Within ML-r2SCAN+rVV10, TeIrSn3 (Pmn21) is found to have a highest plasma frequency of 3.71 eV.

Within ML-r2SCAN+rVV10 shifted to the HSE06 gap, Si24H24N6O8S2Zn (P-1) is found to have an onset of direct absorption at 1 per μm of 3.46 eV.

Within ML-r2SCAN, MgSc2S4 (Cmc21, No. 36) is found to have an estimated gap slope with log volume of 2.53 eV.

Within ML-r2SCAN, MgAg4Sb (P4/mmm, No. 123) is found to have a mean sound speed of 1.58 km/s.

Within ML-r2SCAN, AlBi2W9N18 (P2/m, No. 10) is found to have a daylight through a 10 nm film of 39.9 %.

Mg2Nb12Al3In2Sn2 (Pmmm, No. 47) was studied in ML-r2SCAN, where its volume equals 18.5 Å³/atom.

Within ML-r2SCAN, YZrPC (Fm-3m, No. 225) is found to have a vibrational free energy (200 K) of 38.1 meV/atom.

Rb2NaSr2NpO6 (P63/mmc, No. 194) was studied in ML-r2SCAN, where its estimated least direct gap with spin-orbit coupling equals 1.16 eV.